crystalline HfNbN2 on a-Al2O3, with 2 interfacial O atoms per nm² by ML-r2SCAN (remark: a learned potential made the glass; this method failed a lab check) → Φm,eff 4.12 eV
Fm-3m Al (110)/Pm-3m Mg3NF3 (100) contact by ML-r2SCAN+rVV10 with HSE06 band edges (remark: this method failed a lab check) → Ec − EF at the interface 1.84 eV
Ag(Se) alloy at 900 K by ML-r2SCAN → free energy of solute segregation to grain boundaries -0.30 eV
1L MoSi2N4 on a PdTe2 electrode by ML-r2SCAN+rVV10 with HSE06 band edges (remark: this method failed a lab check) → Ec − EF at the interface 1.09 eV
Mg2AsI [R-3m, rhombohedral] by ML-r2SCAN and r2SCAN+rVV10 → electronic contribution to the dielectric constant 6.43
CrSi2 [P6/mmm, hexagonal], point defect Vac(Si)^0, Si-rich growth conditions by ML-r2SCAN → E_form 0.74 eV
Be2In3AgTe3Se4(102) surface [I-42m, tetragonal] by ML-r2SCAN → VBM depth below vacuum 5.65 eV
AgMg(110) on NaCl(001) (rock salt structure) by ML-r2SCAN+rVV10 with HSE06 band edges → Ec − EF at the interface 2.38 eV